Estimated by a model fitted to DFT

1. zinc blende SiGe, As on the Si site adjacent to vanadium on the Ge site, chemically ordered alloy: ML-predicted HSE06 (remark: shallow levels aren't counted) transition level below conduction band (+2/0) 1.02 eV